Machine-learning estimates (not first-principles results)

[ML-r²SCAN] EuNbO6Sr2 (space group C2/m, no. 12): volume = 14.4 Å^3/atom
[ML-r²SCAN] Bi2CaO6Pd (space group R3, no. 146), T = 300 K: thermal diffusivity of the lattice = 0.67 mm²/s